Within ML-DFT-r2SCAN, hexagonal HfZrBiSb [P6_3mc] is found to have an interband ε2 (0.5 eV) of 49.
Within ML-DFT-r2SCAN, Sr8Ga2Al [C2/m] is found to have an interband ε2 (0.5 eV) of 26.3.
monoclinic Y2Pt2Sb [C2/c] was studied in ML-DFT-r2SCAN, where its interband ε2 (0.5 eV) equals 49.
Within ML-DFT-r2SCAN, tetragonal PdZnAl4 [I4_1/amd] is found to have an interband ε2 (0.5 eV) of 57.
monoclinic La8MgPt2 [C2/m] was studied in ML-DFT-r2SCAN, where its interband ε2 (0.5 eV) equals 91.
tetragonal VZr2Nb [P4/mmm] was studied in ML-DFT-r2SCAN, where its interband ε2 (0.5 eV) equals 83.
W2Al [I4/mmm] was studied in ML-DFT-r2SCAN, where its interband ε2 (0.5 eV) equals 8.4.
orthorhombic BaCa2In13Sn2IrPt8 [Imm2] was studied in ML-DFT-r2SCAN, where its interband ε2 (0.5 eV) equals 77.